crystal; theory; remark; result
In₀.₃₁₂₅Ga₀.₆₈₇₅As₀.₂₅Sb₀.₇₅/AlAs₀.₅₆₂₅Sb₀.₄₃₇₅, pseudomorphic on InAs(001); ML-HSE06 with spin–orbit coupling; this method failed a lab check; valence band step from AlAs₀.₅₆₂₅Sb₀.₄₃₇₅ to In₀.₃₁₂₅Ga₀.₆₈₇₅As₀.₂₅Sb₀.₇₅ 0.6 eV
AlSb/In0.625Al0.375As on Hg0.1875Cd0.8125S(110); ML-HSE06 with spin–orbit coupling; this method failed a lab check; valence band step from In₀.₆₂₅Al₀.₃₇₅As to AlSb 0.7 eV
AlAs₀.₀₆₂₅P₀.₉₃₇₅/In₀.₆₈₇₅Al₀.₃₁₂₅As, pseudomorphic on GaAs(001); ML-HSE06 with spin–orbit coupling; this method failed a lab check; valence band step from In₀.₆₈₇₅Al₀.₃₁₂₅As to AlAs₀.₀₆₂₅P₀.₉₃₇₅ -0.9 eV
In0.0625Al0.9375As/Si0.5Ge0.5 on Ge(001); ML-HSE06 with spin–orbit coupling; this method failed a lab check; valence band step from Si₀.₅Ge₀.₅ to In₀.₀₆₂₅Al₀.₉₃₇₅As -0.8 eV
In₀.₇₅Al₀.₂₅Sb/In₀.₁₂₅Al₀.₈₇₅As₀.₂₅P₀.₇₅, pseudomorphic on InAs(001); ML-HSE06 with spin–orbit coupling; this method failed a lab check; valence band step from In₀.₁₂₅Al₀.₈₇₅As₀.₂₅P₀.₇₅ to In₀.₇₅Al₀.₂₅Sb 1.0 eV
ZnSe₀.₉₃₇₅Te₀.₀₆₂₅/In₀.₀₆₂₅Al₀.₂₅Ga₀.₆₈₇₅P, pseudomorphic on GaAs(001); ML-HSE06 with spin–orbit coupling; this method failed a lab check; valence band step from In₀.₀₆₂₅Al₀.₂₅Ga₀.₆₈₇₅P to ZnSe₀.₉₃₇₅Te₀.₀₆₂₅ -0.3 eV
In₀.₂₅Al₀.₇₅P/AlAs₀.₈₁₂₅Sb₀.₁₈₇₅, pseudomorphic on In₀.₆₂₅Al₀.₃₇₅P(001); ML-HSE06 with spin–orbit coupling; this method failed a lab check; valence band step from AlAs₀.₈₁₂₅Sb₀.₁₈₇₅ to In₀.₂₅Al₀.₇₅P -0.5 eV
Si0.8125Ge0.1875/In0.5Ga0.5P on Si(110); ML-HSE06 with spin–orbit coupling; this method failed a lab check; valence band step from In₀.₅Ga₀.₅P to Si₀.₈₁₂₅Ge₀.₁₈₇₅ 0.1 eV